# Approximate values from a learned model for known or invented materials

With ML-r2SCAN, we obtain for a crystalline NbZrN2 electrode on HfSiO4 (remark: a learned potential made the glass; this method failed a lab check) an eWF of 4.1 eV.

With ML-r2SCAN, we obtain for a crystalline PtW electrode on ZrO2 (remark: a learned potential made the glass; this method failed a lab check) an eWF of 4.4 eV.

Calculations on Ni3Ti on amorphous SiO2 with ML-r2SCAN (remark: a learned potential made the glass; this method failed a lab check) yield an eWF of 4.2 eV.

With ML-r2SCAN, we obtain for Cu3Hf on amorphous ZrO2 (remark: a learned potential made the glass; this method failed a lab check) an eWF of 3.9 eV.